Estimates, from a fitted model

# ML-estimated volume per atom [Å³]; ML-estimated heat of formation [eV/atom]
Th3Sb13Rh4 is 24.3, -0.66
U6Co23 is 13.24, -0.15
USiO is 16.17, -2.01
CsUP2O9 is 16.35, -2.81
UMn4Sn8 is 20.5, -0.15
Rb2La11U2O25 is 17.01, -3.56
Th4Pt2Au is 25.6, -0.97
UZn2S6 is 21.6, -1.02
ThPt2 is 20.3, -1.21
U5In3 (No. 193) is 25.7, -0.13
ThAlTe is 27.7, -0.94